Estimates for ideal, clean interfaces

ScSi(010)/IrSi(010) was studied in surrogate r2SCAN+rVV10, where its interfacial work of separation equals 2.89 J/m². Pnma Ni2Si(100) on Pa-3 MgTe2(100) was studied in surrogate r2SCAN+rVV10 (remark: this method failed a lab check: work of separation), where its interfacial work of separation equals 1.72 J/m². Within surrogate r2SCAN+rVV10, Pr₂O₂Te(103)/RbNdS₂(101̄4) is found to have an interfacial work of separation of 0.92 J/m². IrO₂(101)/cubic GaN(110) was studied in surrogate r2SCAN+rVV10 (remark: this method failed a lab check: work of separation), where its interfacial work of separation equals 2.45 J/m². C2/c Cu6Sn5(100) on Cmcm Al2TiO5(010) was studied in surrogate r2SCAN+rVV10 (remark: this method failed a lab check: work of separation), where its interfacial work of separation equals 0.62 J/m². Within surrogate r2SCAN+rVV10, Al(111) on Bi2O3(−101) (bismite structure) (remark: this method failed a lab check: a work of adhesion's change between two substrates) is found to have an interfacial work of separation of 1.15 J/m². Within surrogate r2SCAN+rVV10, P63/mmc Ho(0001) on Fm-3m ZrB12(100) is found to have an interfacial work of separation of 4.13 J/m². Ti₂GaC(0001)/ThN(111) was studied in surrogate r2SCAN+rVV10, where its interfacial work of separation equals 3.69 J/m². Within surrogate r2SCAN+rVV10, Ba₃SnO(110)/SrMnO₃(100) (remark: this method failed a lab check: work of separation) is found to have an interfacial work of separation of 2 J/m². Within surrogate r2SCAN+rVV10, AlB₂(0001)/CoCr₂O₄(111) (remark: this method failed a lab check: work of separation) is found to have an interfacial work of separation of 2.37 J/m². Within surrogate r2SCAN+rVV10, Ag(111)/HfB₂(0001) is found to have an interfacial work of separation of 3.52 J/m². Within surrogate r2SCAN+rVV10, IrAs₃(100)/KCl(100) is found to have an interfacial work of separation of 0.22 J/m². Ni(111)/Hf-terminated aluminium diboride-type HfB₂(0001) was studied in surrogate r2SCAN+rVV10 (remark: this method has passed no lab check, and failed one on pairs that react), where its interfacial work of separation equals 5.38 J/m². Fm-3m Al(110) on P42/mnm TaO2(110) was studied in surrogate r2SCAN+rVV10, where its interfacial work of separation equals 1.58 J/m². Within surrogate r2SCAN+rVV10, VH₂(110)/Zr₂InN(0001) is found to have an interfacial work of separation of 3.67 J/m². Within surrogate r2SCAN+rVV10, I4/mcm W2B(101) on P4/mmm TaRu(110) is found to have an interfacial work of separation of 5.66 J/m². Within surrogate r2SCAN+rVV10, ZrGe₂(001)/NbSb₂(201̄) is found to have an interfacial work of separation of 1.82 J/m². ZrB₂(0001)/NbAu₂(101̄0) was studied in surrogate r2SCAN+rVV10, where its interfacial work of separation equals 6.31 J/m². Within surrogate r2SCAN+rVV10, P63/mmc Tc(0001) on Cmcm VB(010) is found to have an interfacial work of separation of 5.7 J/m². ZnTe(110)/BiS₂(101̄) was studied in surrogate r2SCAN+rVV10, where its interfacial work of separation equals 0.35 J/m². Within surrogate r2SCAN+rVV10, ThN(100)/Mo(110) is found to have an interfacial work of separation of 2.8 J/m². Within surrogate r2SCAN+rVV10, P63/mmc Ru2B3(10-12) on Pm-3m TbZn(110) is found to have an interfacial work of separation of 3.65 J/m². Pd(100)/MgTe(101̄0) was studied in surrogate r2SCAN+rVV10 (remark: this method failed a lab check: work of separation), where its interfacial work of separation equals 1.74 J/m². Within surrogate r2SCAN+rVV10, polar orthorhombic ZrO₂(100)/AlGaN₂(010) [wurtzite (10-10)] is found to have an interfacial work of separation of 1.69 J/m². P42/mnm CoGa3(111) on I4/mmm WSi2(101) was studied in surrogate r2SCAN+rVV10, where its interfacial work of separation equals 2.57 J/m². BaSb₂O₆(112̄0)/Sn₂S₃(001) was studied in surrogate r2SCAN+rVV10, where its interfacial work of separation equals 0.36 J/m². Na(111)/NbAs(001) was studied in surrogate r2SCAN+rVV10, where its interfacial work of separation equals 1.4 J/m². InP(110)/WS₂(0001) was studied in surrogate r2SCAN+rVV10, where its interfacial work of separation equals 0.24 J/m². Within surrogate r2SCAN+rVV10, rhombohedral Ga₂O₃(101̄1)/BaI₂(001) is found to have an interfacial work of separation of 0.71 J/m². Ni₃Sn₄(001)/LaOF(100) was studied in surrogate r2SCAN+rVV10 (remark: this method failed a lab check: work of separation), where its interfacial work of separation equals 0.85 J/m². Within surrogate r2SCAN+rVV10, RbHoSe₂(101̄1)/monoclinic HfO₂(101̄) is found to have an interfacial work of separation of 0.9 J/m². Within surrogate r2SCAN+rVV10, Y₃Ge₅(001)/Ca(100) is found to have an interfacial work of separation of 1.92 J/m².